Machine-learning estimates, not calculations

We ran ML-predicted r2SCAN+rVV10 on Pnma IrSi(011) on Pnma PdGe(011) and found that its work of separation is 3.08 J/m².
When Fe(110) on a MnP-type PdSi(011) substrate is calculated with ML-predicted r2SCAN+rVV10 (remark: this method has passed no lab check, and failed one on pairs that react), the work of separation is 3.47 J/m².
When Pnma Pt2Ge3(201) on P63/mmc PtSb(10-10) is calculated with ML-predicted r2SCAN+rVV10, the work of separation is 1.37 J/m².
When Cu3Au(111) on W2B(101) (CuAl2 structure) is calculated with ML-predicted r2SCAN+rVV10 (remark: this method has passed no lab check, and failed one on pairs that react), the work of separation is 3.76 J/m².